Learned estimates of DFT results (not simulated directly)

At the ML-r2SCAN+rVV10 and r2SCAN level, SnMgAs2 in I-42d, tetragonal shows an infrared intensity IIR of the strongest IR-active phonon of 346 km/mol. At the ML-r2SCAN+rVV10 level, La12Sr2K5Se3S14 in Pm, monoclinic shows a lightness in the CIE L*a*b* color space of 41.1. At the ML-r2SCAN+rVV10 with HSE06 band edges level, substitutional Br on the Se site in hafnium diselenide (HfSe2) in P-3m1, trigonal (remark: further charges may be stable) shows a donor ionization energy (+/0) of 0.00 eV. According to ML-r²SCAN, ZnBeSe2 in I-42d has an E_coh per atom of 3.45 eV atom⁻¹. At the ML-r2SCAN+rVV10 level, PbBaTe4 in P4/nbm, tetragonal (at 300 K) shows a lattice thermal conductivity at a grain size of 100 nm of 0.58 W m⁻¹ K⁻¹. According to ML-r2SCAN+rVV10, Ba3Te2S in P-3m1, trigonal has an equivalent Debye temperature for the first phonon frequency moment of 184 K. According to ML-r2SCAN+rVV10, GaTl2GeTe5 in Ibca, orthorhombic has an average speed of sound of 1.45 km/s. According to ML-r2SCAN+rVV10, PbSr4Cl10 in I4/m, tetragonal has an elastic constant C44 of 18.8 GPa.